Estimated by a model fitted to DFT

P-3m1 CaMg2As2(0001) on Pnma BeAl2O4(100) was studied in ML-estimated r2SCAN+rVV10, where its work of separation W<sub>sep</sub> equals 1.79 J m⁻².

P-62m Pt<sub>2</sub>Ge(10-10) on a Pnma Cr<sub>3</sub>C(001) substrate was studied in ML-estimated r2SCAN+rVV10, where its work of separation W<sub>sep</sub> equals 4.96 J m⁻².

Within ML-estimated r2SCAN+rVV10, the palladium(111)–diniobium carbide (0001) (anti-CdI2 structure) interface (remark: this method has passed no lab check, and failed one on pairs that react) is found to have a work of separation W<sub>sep</sub> of 5.4 J m⁻².

Within ML-estimated r2SCAN+rVV10, Im-3m molybdenum(110) on a Pnma calcium titanate (100) substrate (remark: this method failed a lab check: work of separation) is found to have a work of separation W<sub>sep</sub> of 2.23 J m⁻².

P-3m1 zirconium ditelluride (0001) on a P-3m1 magnesium antimonide (10-11) substrate was studied in ML-estimated r2SCAN+rVV10 (remark: this method failed a lab check: work of separation), where its work of separation W<sub>sep</sub> equals 0.42 J m⁻².

Fm-3m magnesium oxide (100) on a Fm-3m lanthanum phosphide (100) substrate was studied in ML-estimated r2SCAN+rVV10, where its work of separation W<sub>sep</sub> equals 0.57 J m⁻².

Within ML-estimated r2SCAN+rVV10, Pnma ZrPtGe(100) on an I-42m copper cadmium tin sulfide (001) substrate (remark: this method failed a lab check: work of separation) is found to have a work of separation W<sub>sep</sub> of 2.77 J m⁻².

P4/mbm Nb3Si2(110) on Cmc21 Sr2Nb2O7(010) was studied in ML-estimated r2SCAN+rVV10 (remark: this method failed a lab check: work of separation), where its work of separation W<sub>sep</sub> equals 1.28 J m⁻².